Machine-learning estimates, not calculations

According to surrogate r2SCAN+rVV10, Fm-3m Li2S(111) on R-3m NaHoS2(0001) has a separation work of 0.69 J/m². At the surrogate r2SCAN+rVV10 level, the NaNO₃(10-14) (R-3c)/SeO₂(100) (P4₂/mbc) interface shows a separation work of 0.31 J/m². According to surrogate r2SCAN+rVV10, the ZnSb(001) (Pbca)/Ba₂Bi₂O₅(100) (P2₁/c) interface has a separation work of 0.82 J/m². According to surrogate r2SCAN+rVV10, P63/mmc Tm(10-11) on Pnma YF3(010) (remark: this method failed a lab check: work of separation) has a separation work of 1.22 J/m². At the surrogate r2SCAN+rVV10 level, the RuO₂(100) (P4₂/mnm)/IrO₂(101) (P4₂/mnm) interface shows a separation work of 3.07 J/m². At the surrogate r2SCAN+rVV10 level, the V₃S(110) (I-42m)/RuO₂(110) (P4₂/mnm) interface shows a separation work of 4.04 J/m². At the surrogate r2SCAN+rVV10 level, the Bi₂MgO₆(110) (P4₂/mnm)/AgInO₂(01-12) (R-3m) interface shows a separation work of 1.84 J/m². At the surrogate r2SCAN+rVV10 level, the Pt(100) (Fm-3m)/PtSi(101) (Pnma) interface shows a separation work of 3.96 J/m². According to surrogate r2SCAN+rVV10, the RbIO₃(11-20) (R3m)/LaTaO₄(100) (P2₁/c) interface has a separation work of 0.78 J/m². At the surrogate r2SCAN+rVV10 level, Pm-3m TbMg(110) on Fm-3m CoSi2(110) shows a separation work of 3.24 J/m². At the surrogate r2SCAN+rVV10 level, the HoRh(110) (Pm-3m)/AlF₃(01-12) (R-3c) interface (remark: this method failed a lab check: work of separation) shows a separation work of 1.04 J/m². At the surrogate r2SCAN+rVV10 level, Pmn21 Cu3PSe4(010) on Pmn21 Cu2MgSiSe4(010) shows a separation work of 0.69 J/m². At the surrogate r2SCAN+rVV10 level, the Pd₂Ge(11-21) (P-62m)/TiSb₂(110) (I4/mcm) interface shows a separation work of 2.22 J/m². According to surrogate r2SCAN+rVV10, the Zr₃Te(100) (I-4)/FePd(001) (P4/mmm) interface has a separation work of 3.62 J/m². At the surrogate r2SCAN+rVV10 level, the Na₂PtO₂(011) (Immm)/Ag₄SiO₄(110) (P4₂/n) interface shows a separation work of 1.45 J/m². At the surrogate r2SCAN+rVV10 level, the BaAg₂(011) (Imma)/Cu₂GeTe₃(121) (Imm2) interface shows a separation work of 1.68 J/m². At the surrogate r2SCAN+rVV10 level, the Pt₃Si(10-1) (C2/m)/BaMoO₃(110) (Pm-3m) interface shows a separation work of 1.65 J/m². According to surrogate r2SCAN+rVV10, the Ag₂GeO₃(001) (P2₁2₁2₁)/BaSe(100) (Fm-3m) interface has a separation work of 1.14 J/m². At the surrogate r2SCAN+rVV10 level, the Pt₂B(0001) (P6₃/mmc)/NdPt₂(110) (Fd-3m) interface shows a separation work of 3.27 J/m². At the surrogate r2SCAN+rVV10 level, Cu(001) on O-ended PdCoO2(0001) (delafossite structure) (remark: this method has passed no lab check, and failed one on pairs that react) shows an ideal work of separation (W_sep) of 3.43 J/m². At the surrogate r2SCAN+rVV10 level, the BaNbO₃(100) (Pm-3m)/WN(10-10) (P-6m2) interface shows a separation work of 2.42 J/m². According to surrogate r2SCAN+rVV10, the TiAl(101) (P4/mmm)/W(100) (Pm-3n) interface has a separation work of 4.8 J/m². According to surrogate r2SCAN+rVV10, Im-3m Nb(110) on F-43m GaN(110) (remark: this method failed a lab check: work of separation) has a separation work of 3.65 J/m². At the surrogate r2SCAN+rVV10 level, the ZnCr₂O₄(100) (Fd-3m)/KH(100) (Fm-3m) interface shows a separation work of 1.37 J/m². At the surrogate r2SCAN+rVV10 level, P63/mmc V2GaC(0001) on Fm-3m Ca(111) shows a separation work of 2.3 J/m². At the surrogate r2SCAN+rVV10 level, the MoO₂(101) (P4₂/mnm)/CoSi₂(111) (Fm-3m) interface shows a separation work of 2.08 J/m². At the surrogate r2SCAN+rVV10 level, the ScGe(010) (Cmcm)/SrAgP(10-10) (P6₃/mmc) interface (remark: this method failed a lab check: work of separation) shows a separation work of 1.02 J/m². At the surrogate r2SCAN+rVV10 level, the MoO₂(100) (P4₂/mnm)/Hf₂S(10-12) (P6₃/mmc) interface shows a separation work of 3.11 J/m². At the surrogate r2SCAN+rVV10 level, the Pd(111) (Fm-3m)/RbLuS₂(0001) (R-3m) interface (remark: this method failed a lab check: work of separation) shows a separation work of 0.47 J/m². According to surrogate r2SCAN+rVV10, P63/mmc Ti(10-10) on P4/mbm Mo3B2(110) has a separation work of 5.89 J/m². According to surrogate r2SCAN+rVV10, the Mg₄Ta₂O₉(0001) (P-3c1)/AlSb(111)A (F-43m) interface has a separation work of 0.93 J/m². At the surrogate r2SCAN+rVV10 level, the LaSn₃(100) (Pm-3m)/TiSe₂(0001) (P-3m1) interface shows a separation work of 1.21 J/m².